Estimates, from a fitted model

# ML-estimated thermal expansion coefficient [10⁻⁶/K]; ML-estimated melting point [K]; ML-estimated Debye temperature θ_D [kelvin]
AlTi6Hf4Si: 8.9, 1808, 320
Lu2Te2O7: 10.5, 1539, 293
Eu2CoH6: 17.8, 1060, 342
Li0.2Rb0.8CrSi2O6: 8.5, 1771, 569
CrEr [No. 221]: 12.3, 1432, 216
Fe0.24Ni0.76: 11.4, 1663, 461
Sn5La4O8: 13.5, 1727, 271
Sr2.4Ca0.6BN3: 12.4, 1514, 316
Co0.6Ni0.4: 13.3, 1655, 456
Ho0.9Zr0.1: 10.6, 1534, 181
Nb2InN: 9.0, 1902, 368
Mg3.49Y0.01Sb0.92Bi1.08: 20.9, 1119, 200
Fe3V2O8: 10.0, 1614, 494
Cu2K: 26.6, 782, 215
GdTi0.92V0.08O3: 9.8, 2296, 467
Li2Ni0.4Fe0.6O2: 16.6, 1368, 562
Y2Zn5CoB2O12: 9.1, 1633, 443
LaCuSn2: 15.3, 1350, 252
Co2CrErO7: 8.8, 1401, 392
V5GeB2: 8.6, 2342, 676
Fe2LiS4: 17.1, 1032, 305
Pd0.01Au0.99: 15.1, 1330, 164
NaBiO6Si2: 11.9, 1256, 398
MoI5: 31.4, 567, 105